Machine-learning estimates, not calculations

According to estimated r2SCAN+rVV10, Re(0001) on Mo-ended Mo3Si(001) (A15 structure) (remark: this method has passed no lab check, and failed one on pairs that react) has an ideal work of separation (W$_{sep}$) of 4.5 J m⁻².

According to estimated r2SCAN+rVV10, Bi$_{2}$SiO$_{5}$ (100) on a CuBr (110) substrate has a separation work of 0.8 J m⁻².

At the estimated r2SCAN+rVV10 level, Zr$_{2}$InN (0001) on a BaZrN$_{2}$ (001) substrate (remark: this method failed a lab check: work of separation) shows a separation work of 1 J m⁻².

At the estimated r2SCAN+rVV10 level, Mo$_{2}$N (001) on a V$_{3}$B$_{2}$ (201) substrate shows a separation work of 4.3 J m⁻².